Estimates, from a fitted model

# ML-estimated work function [eV]; ML-estimated volume per atom V₀ [Å³]
GeTe4Ti2 | 4.78, 25
Cl12Te2Ti | 5.69, 29
ZrS1.61Se0.39 | 5.29, 23
BaTa6 | 2.71, 21
Cs2In8Pb | 3.16, 33
Al5FeO9 | 4.98, 9.4
AlTc (No. 221) | 4.54, 14.0
Mn9Si4 | 4.26, 12.0
CeTe0.1S1.9 | 3.83, 24
Ag3La9Mg2Se23Si3 | 4.59, 25
HgRbS3Sm | 4.61, 27
La0.31Sr2.69Mn2O7 | 4.42, 12.4
YAl3Si3 | 4.14, 20
Cu0.4Ag0.6I | 5.48, 31
F (fluorine) | 6.54, 15.2
Ba8Ca2Ge5 | 2.52, 36
Sb0.012As0.988 | 4.72, 22
Rb8Sb44 | 3.75, 36
Ag5Gd2Zn8 | 4.02, 17.6
La0.71Sr0.29B6 | 2.50, 10.3
Ge2H18PbC6Cl4 | 4.78, 12.7
Cs2Se4Zn3 (No. 13) | 4.21, 29
KSnCl3 (potassium trichlorostannate) | 4.53, 30
SeSn2 | 4.47, 27
Tm1.82Co0.18O3 | 3.82, 13.6
Fe2O6Se | 6.00, 11.5
C3HoRh3 (No. 194) | 4.03, 12.4
BaFMnS | 3.30, 21
Sm0.08Ru0.92 | 4.32, 14.9
F8La5 | 2.87, 18.5
BeCl6F14O6W3 | 5.97, 16.9
As2CsRu2 | 1.89, 24